Properties predicted by machine learning.

| Crystal | Space group | Functional | Single-crystal elastic constant C13 [GPa] |
|---|---|---|---|
| OsZn2Se3O10 | Pmn21 | ML-DFT (r2SCAN) | 42 |
| NiPtTh | P4/nmm | ML-DFT (r2SCAN) | 115 |
| Au4CuInCa6 | Pm | ML-DFT (r2SCAN) | 34 |
| C4H8BrCuOS | P21/c | ML-r2SCAN+rVV10 | 11 |
| SnAu3Pt4Y2 | P-4m2 | ML-DFT (r2SCAN) | 126 |
| In2Cu3VY2 | Pmmn | ML-DFT (r2SCAN) | 63 |
| Sc8Mo2S | C2/m | ML-DFT (r2SCAN) | 49 |
| Ca2PuSO6 | P21/c | ML-r2SCAN+U | 76 |
| C6H9NTe5S | P21 | ML-r2SCAN+rVV10 | 8 |
| Ru3MnO8 | R-3 | ML-DFT (r2SCAN) | 115 |
| RhRuLaSi2 | P4/nmm | ML-DFT (r2SCAN) | 93 |
| La3VCoNi9Sn3 | P4mm | ML-DFT (r2SCAN) | 91 |
| SnSc4As2S | P2/m | ML-r2SCAN+rVV10 | 58 |
| InMgSc6 | P4/mmm | ML-DFT (r2SCAN) | 41 |
| Y8Te | P-62m | ML-DFT (r2SCAN) | 26 |
| Sr4As3 | Pmn21 | ML-r2SCAN+rVV10 | 23 |
| NiSnB2S6 | R-3 | ML-r2SCAN+U | 28 |
| La3Sc3ZnAl2 | P-62m | ML-DFT (r2SCAN) | 37 |
| In3Ca4Si | Pmm2 | ML-DFT (r2SCAN) | 23 |
| SrMg3In | P21/m | ML-DFT (r2SCAN) | 19 |
| nickel(II) pyrovanadate (Ni2V2O7) | C2/m | ML-DFT (r2SCAN) | 106 |
| TaZr3ScC5 | R3m | ML-DFT (r2SCAN) | 118 |
| Y3Co4B4Nb3 | I4/mmm | ML-DFT (r2SCAN) | 84 |
| Pd5Al9Mn6Sc20 | P4/mmm | ML-DFT (r2SCAN) | 59 |